Estimated by a model fitted to DFT

## bcc Cr(100) deposited on cubic DyH₂(110)
estimated r2SCAN+rVV10 results
ideal work of separation (W_sep): 1.91 J/m2